Every entry in this file is a machine-learned estimate of what the listed functional would return, not a calculated or measured result. Some random noise has been added.

If estimated r2SCAN is used for a layer of Mo(110) on a substrate of Si-ended FeSi-type CoSi(111) with a sheet density of 4.0e14 O atoms per cm² sandwiched between them (remark: not checked against measurements), the resulting relaxed work of separation (cost per unit area of detaching the film, with the impurity on the more favourable face) is 2.41 J/m².
Within the estimated HSE06 approximation, the pair dissociation energy (energy needed to split the neutral pair into isolated neutral defects) for zinc-blende GaP with an interstitial Ag atom sitting right next to an interstitial Mn atom takes the value 0.33 eV.
The entry for the nearest-neighbour configuration of F on the As sublattice and the Ta interstitial in InGaAs2 (remark: all defects neutral) records the estimated HSE06 pairwise binding energy as 1.7 eV.
Density functional theory with estimated HSE06 puts the binding energy (drop in energy from two distant neutral defects to one neutral pair) for an interstitial Ta atom with Ni at an interstitial site as its nearest neighbour in rutile SnO2 at about 0.1 eV.
Result for one S atom in an interstitial position adjacent to Sn occupying one B site in BN (P63/mmc), estimated HSE06 level, binding energy (separated minus paired, all defects neutral): 3.8 eV.
The table lists the estimated r2SCAN energy of segregation (dopant at the optimal interface site minus dopant in the semiconductor) for Lu3Si5 on Ge(110) with interstitial Li at the interface (remark: an idealized interface) as -0.7 eV.
In the case of Si substituting for S next to a single Nb atom replacing Zn in ZnS, the pair dissociation energy (energy needed to split the neutral pair into isolated neutral defects) from estimated HSE06 is about 4.2 eV.
The value we adopt for the estimated r2SCAN solute segregation energy (energy with the dopant at its preferred interface site less that with it in the semiconductor) of Sb at a site normally held by Si at the HfMo2 (relaxed from COD 1522747)/Si(001) interface (remark: an idealized interface) is -0.7 eV.
The estimated HSE06 prediction for the sequential binding energy (energy with which the preformed neutral cluster holds one further neutral interstitial) of an extra Cu atom between lattice sites attached to a complex of one vacancy and three Ga on adjoining lattice sites in germanium is 2.89 eV.
We consider interstitial F located at the SiGe(110)/Na boundary (remark: an idealized interface), for which the estimated r2SCAN segregation energy (dopant energy at the best interface site minus that inside the semiconductor) is -3.17 eV.
The estimated HSE06 prediction for the neutral-pair binding energy of the Au interstitial directly beside the Nb-on-Si substitution in SiGe is 1.1 eV.
Within the estimated HSE06 approximation, the neutral-pair binding energy (positive when the pair is more stable than its separate neutral parts) for the defect formed when the B monovacancy captures one Cu atom in an interstitial position in bulk hexagonal BN takes the value about 7.37 eV.
